Estimates for ideal, clean interfaces

Formula & Method & Remark & Work of separation [J/m²] \\
\hline
hexagonal molybdenum mononitride (10$\bar{1}$0) on an orthorhombic lead zirconate (001) substrate & estimated r2SCAN+rVV10 & this method failed a lab check: work of separation & 2 \\
monoclinic tantalum diarsenide (20$\bar{1}$) on a monoclinic aluminum niobate (001) substrate & estimated r2SCAN+rVV10 & this method failed a lab check: work of separation & 0.3 \\